These calculated values have been blurred a little, so none is exact

According to approximate HSE06, S substituting for P next to Si on the In site in ZB InP has a transition level above valence band (+2/+1) of 1.4 eV.